Formula & Space group & Case & Method & VBM depth below vacuum [eV] \\
\hline
Sb2WCl8 & P4/mmm, No. 123 & (111) surface plane & ML-r2SCAN meta-GGA & 5.9 \\
Ba3MgGe2O8 & P21/c, No. 14 & (001) surface plane & ML-r2SCAN meta-GGA & 5.2 \\
Na2Sr8Mg7Co2H38 & P1 & (001) surface & ML-r2SCAN meta-GGA & 4.5 \\
InGaHf2Se6 & P3m1, No. 156 & (11-20) surface plane & ML-r2SCAN+rVV10 & 5.4 \\